ML estimates for known or invented materials

* Sc7Ti22TaW3N33 (P1, No. 1), (010) surface: ML-DFT-r2SCAN surface energy 1.66 J/m2
* La2C (P4_2/mnm, No. 136), (110) surface: ML-DFT-r2SCAN surface energy 0.67 J/m2
* FeRh3 (P6_3/mmc, No. 194), (11-20) surface: ML-DFT-r2SCAN surface energy 2.37 J/m2
* CuAlSnSi4 (Imma, No. 74), (121) surface: ML-r²SCAN+rVV10 surface energy 1.13 J/m2
* Ba6Mg2Ni2Sn3Au13 (P2_1/m, No. 11), (101) surface: ML-DFT-r2SCAN surface energy 0.65 J/m2
* Ni2Pd2Pt5 (I4/mmm, No. 139), (001) surface: ML-DFT-r2SCAN surface energy 1.76 J/m2
* Bi2Ge2O7 (Fd-3m, No. 227), (110) surface: ML-r²SCAN+rVV10 surface energy 0.99 J/m2
* Mg3ZnGa2 (Ibam, No. 72), (231) surface: ML-DFT-r2SCAN surface energy 0.76 J/m2
* CaCu9Si4 (I4/mcm, No. 140), (103) surface: ML-DFT-r2SCAN surface energy 1.54 J/m2
* Al23Ge6RuO48 (Pm), (101) surface: ML-DFT-r2SCAN surface energy 1.44 J/m2
* potassium molybdate (Pnma, No. 62), (013) surface: ML-DFT-r2SCAN surface energy 0.29 J/m2
* Ba2YUS6 (P2_1/c, No. 14), (100) surface: ML-DFT-r2SCAN surface energy 0.62 J/m2
* K10Zn4O9 (P4_2/nmc, No. 137), (211) surface: ML-DFT-r2SCAN surface energy 0.50 J/m2
* HoNiGa (R32, No. 155), (01-12) surface: ML-DFT-r2SCAN surface energy 1.53 J/m2
* VAs4N8F (P4mm), (001) surface: ML-DFT-r2SCAN surface energy 0.33 J/m2
* Na2VCoH6 (Fm-3m), (311) surface: ML-r²SCAN+rVV10 surface energy 1.02 J/m2